Neural-network predictions for known or invented materials (not simulated directly).

| Crystal | Symmetry | Functional | rms electron group velocity at EF [×10⁵ m/s] |
|---|---|---|---|
| trigonal VIn₄Ti | P-3m1 | ML-r²SCAN | 4.49 |
| monoclinic SnSc₂SiC | P2₁/m | ML-r²SCAN | 5.50 |
| monoclinic cobalt diantimonide | P2₁/c | ML-r²SCAN | 3.35 |
| tetragonal GaZn₂RhLa₄ | P4 | ML-r²SCAN | 3.27 |
| orthorhombic SnAg₂Mg₄Ce | Pmma | ML-r²SCAN | 4.91 |
| tetragonal Ga₄Au₃MgLa₂ | P-4m2 | ML-r²SCAN | 6.34 |
| orthorhombic Fe₅Cr₃ | Cmmm | ML-r²SCAN | 3.07 |
| orthorhombic TiSbS | Immm | ML-r²SCAN | 3.76 |
| monoclinic Sr₆P₂NS | P2₁/c | ML-r²SCAN | 2.11 |
| monoclinic Au₂PbBa₆I₃ | C2/m | ML-r2SCAN+rVV10 | 2.47 |
| As6NbO6 | P-31c | ML-r²SCAN | 3.60 |
| Li2MgAl20 | Cmmm | ML-r²SCAN | 10.7 |